P<sub>2</sub>GaSe<sub>6</sub> [C2/m]; ML-r2SCAN+D4; bulk modulus B 20.6 GPa
SrSiN<sub>6</sub> [P6/mmm]; ML-r2SCAN+D4; bulk modulus B 68 GPa
BaCa<sub>2</sub>Ag<sub>6</sub> [I-4m2]; ML-r2SCAN; bulk modulus B 44.8 GPa
K<sub>6</sub>Mn<sub>3</sub>Sb<sub>9</sub>Ru<sub>4</sub>Rh<sub>8</sub> [P-4m2]; ML-r2SCAN; bulk modulus B 53 GPa
Ba<sub>2</sub>P<sub>2</sub>TeO<sub>9</sub> [P-1]; ML-r2SCAN+rVV10; bulk modulus B 56 GPa
CuGdO2 [R-3m]; ML-r2SCAN+U; bulk modulus B 122 GPa
KBa<sub>3</sub>Sc<sub>14</sub>Te<sub>22</sub> [Pnma]; ML-r2SCAN; bulk modulus B 38.8 GPa
HfNbSnC [P-3m1]; ML-r2SCAN; bulk modulus B 157 GPa
Y<sub>3</sub>Ag<sub>2</sub>RhIr<sub>2</sub>Zn [Amm2]; ML-r2SCAN; bulk modulus B 118 GPa
Bi<sub>7</sub>TeSe<sub>16</sub> [Pnma]; ML-r2SCAN+rVV10; bulk modulus B 31.5 GPa
NaAcS<sub>2</sub> [R-3m]; ML-r2SCAN+rVV10; bulk modulus B 40.9 GPa
Lu<sub>2</sub>BeO<sub>4</sub> [I-42d]; ML-r2SCAN; bulk modulus B 166 GPa
BaY<sub>3</sub>Co<sub>8</sub>Sn<sub>3</sub>As<sub>2</sub> [P3m1]; ML-r2SCAN; bulk modulus B 79 GPa
Hf<sub>3</sub>Fe<sub>8</sub>Rh<sub>4</sub> [Fm-3m]; ML-r2SCAN; bulk modulus B 181 GPa
La<sub>2</sub>Cu<sub>2</sub>Sn [P4/mbm]; ML-r2SCAN; bulk modulus B 64 GPa
ScHf<sub>8</sub>N<sub>11</sub> [Cm]; ML-r2SCAN; bulk modulus B 217 GPa
Ca<sub>4</sub>Au<sub>3</sub>As [P2/c]; ML-r2SCAN; bulk modulus B 50.2 GPa
YGa8V7O24 [P-3m1]; ML-r2SCAN+U; bulk modulus B 211 GPa
Ba<sub>3</sub>RaAs<sub>2</sub>P<sub>6</sub>O<sub>24</sub> [R3]; ML-r2SCAN; bulk modulus B 48.9 GPa
VNi<sub>3</sub>I<sub>4</sub>O<sub>4</sub> [P2<sub>1</sub>]; ML-r2SCAN+rVV10; bulk modulus B 28.4 GPa
Ti<sub>2</sub>NbCu [P4<sub>2</sub>/n]; ML-PBEsol; bulk modulus B 144 GPa
Mn2NbVRe2Pd18 [P1]; ML-r2SCAN; bulk modulus B 193 GPa
ScPtO<sub>3</sub> [P-1]; ML-r2SCAN; bulk modulus B 185 GPa
WCoNi [Imm2]; ML-r2SCAN; bulk modulus B 267 GPa
ScTi<sub>2</sub>Mn<sub>3</sub>Bi<sub>2</sub>O<sub>12</sub> [P-1]; ML-r2SCAN+U; bulk modulus B 123 GPa
Pd<sub>5</sub>AlMg [P4/mmm]; ML-r2SCAN; bulk modulus B 147 GPa
Pa<sub>2</sub>CdAg<sub>3</sub>SbO<sub>10</sub> [P2/m]; ML-r2SCAN; bulk modulus B 130 GPa
Rb<sub>4</sub>Na<sub>3</sub>Y<sub>2</sub>H<sub>13</sub> [Fm-3m]; ML-r2SCAN; bulk modulus B 20.2 GPa
Mg<sub>7</sub>Pt<sub>2</sub>Au<sub>2</sub> [I4/mmm]; ML-r2SCAN; bulk modulus B 81 GPa
Sc<sub>26</sub>Al<sub>6</sub>InFe<sub>2</sub>Pt<sub>2</sub> [P-1]; ML-r2SCAN; bulk modulus B 73 GPa
LiLaIn<sub>2</sub>GaPd [P4]; ML-r2SCAN; bulk modulus B 66 GPa
Hf<sub>4</sub>Ta<sub>3</sub>Mo<sub>4</sub>Os [P4/mmm]; ML-r2SCAN; bulk modulus B 193 GPa